crystal	symmetry	case	functional	remark	result
Cu2CdSnSe3S	Cm	phosphorus interstitial	ML-r2SCAN, against HSE06's band edges	-	ionization energy of the deepest defect level, measured from the nearer band edge 0.27 eV
In(001)/Ag2GeS3(100) interface	-	-	ML-r2SCAN+rVV10 with HSE06 band edges	this method failed a lab check	Schottky barrier to the valence band 1.3 eV
RbVH2Br8	P-1	-	ML-r2SCAN + spin-orbit coupling	-	spin-orbit-induced spin splitting in the valence band 0.0 meV
MgPdIn2	Cmcm	-	ML-r2SCAN	-	intensity reflection coefficient at 650 nm 63 %